Machine-learning estimates, not calculations

- GaP, vacancy-assisted Ba on Ga sites (with V_Ga) in the -4 charge state, zinc-blende: ML-predicted r2SCAN migration enthalpy 2.5 eV
- Al2O3 (R-3c), Nb interstitial in the +3 charge state, corundum: ML-predicted r2SCAN migration barrier 3.5 eV
- β-Ga2O3, interstitial Mo atom carrying total charge 0: ML-estimated r2SCAN migration barrier 0.91 eV
- BeO (P63mc), Fe substituting Be and migrating via a Be vacancy in charge state -1, wurtzite: ML-r2SCAN migration barrier 2.2 eV